Estimated by a model fitted to DFT

We ran ML-predicted HSE06 on Ti on Si's site next to Ti on Zr's site in zircon (ZrSiO4) (remark: shallow levels aren't counted) and found that its ε(0/-1) − E_V is 3.85 eV.
When interstitial Cr in the first coordination shell of a single Cr interstitial in C (Fd-3m) is calculated with ML-HSE06 (remark: shallow levels aren't counted), the ε(0/-1) − E_V is 5.05 eV.
We ran ML-estimated HSE06 on La in place of one Hf atom next to Sc in place of one Hf atom in Hf0.5Zr0.5O2 in hafnia's polar orthorhombic form, with Hf and Zr in alternate (001) planes (remark: shallow levels aren't counted) and found that its +2/+1 charge-state transition energy above the VBM is 0.44 eV.
We ran ML-estimated HSE06 on an extra Na atom between lattice sites paired with the C_i defect at nearest-neighbour distance in wurtzite AlN (remark: shallow levels aren't counted) and found that its thermodynamic +3/+2 level above the valence band is 1.04 eV.
We ran ML-estimated HSE06 on the 1NN complex of the Y-on-Hf substitution with an extra C atom between lattice sites in hafnon (HfSiO4) (remark: shallow levels aren't counted) and found that its (0/-1) level measured from the valence band maximum is 3.89 eV.
When the first-neighbour pair formed by Te at a site normally held by Ge and S at a site normally held by Ge in diamond-cubic Ge (Fd-3m) is calculated with ML-estimated HSE06 (remark: shallow levels aren't counted), the transition level above valence band (+2/0) is 0.65 eV.
We ran surrogate HSE06 on substitutional indium on the gallium sublattice paired with a copper interstitial in β-Ga2O3 (C2/m) (remark: shallow levels aren't counted) and found that its location of ε(+2/+1) above the valence band edge is 1.87 eV.
When S occupying one O site paired with an extra N atom between lattice sites at nearest-neighbour distance in bixbyite In2O3 is calculated with ML-estimated HSE06 (remark: shallow levels aren't counted), the location of ε(+1/-1) above the valence band edge is 2.24 eV.